Estimates from a network trained on simulations for materials that may not exist (not first-principles results)

Task: estimate the ML-r²SCAN with HSE06 band edges result for ZrIr2 on O-terminated diamond(001) (remark: this method failed a lab check).
Answer: electron barrier height 3.6 eV

Task: estimate the ML-r²SCAN+rVV10 result for amorphous Ga52Se37S11 (remark: a learned potential made the glass).
Answer: elastic modulus 54 GPa

Task: estimate the ML-DFT (r2SCAN) result for amorphous Mg63Si37 oxynitride with 50% N (remark: a learned potential made the glass).
Answer: static k value 10

Task: estimate the ML-DFT (r2SCAN) result for CdTh5Se4 (space group Cmcm).
Answer: formation energy -1.4 eV per atom

Q: What does ML-r²SCAN+rVV10 give for melt-quenched amorphous Al–B–Zn–O (21.1 at.% Al, 16.6 at.% B, 2.8 at.% Zn and 59.4 at.% O) (remark: a learned potential made the glass)?
A: The elastic modulus is 99 GPa.

Task: estimate the ML-r²SCAN+rVV10 result for single-layer antimonene/Cu(100).
Answer: unrelaxed work of adhesion 1.2 J m-2

Q: What does ML-r²SCAN+rVV10 give for melt-quenched amorphous Mg–La–O–N (32.7 at.% Mg, 16.9 at.% La, 35.3 at.% O and 15.1 at.% N) (remark: a learned potential made the glass)?
A: The ΔE$_f$ is -2.4 eV per atom.

Q: What does ML-r²SCAN+rVV10 with HSE06 band edges give for KAlF$_4$(001) with a SrSn$_2$As$_2$(0001) overlayer (remark: this method failed a lab check)?
A: The electron barrier height is 4.7 eV.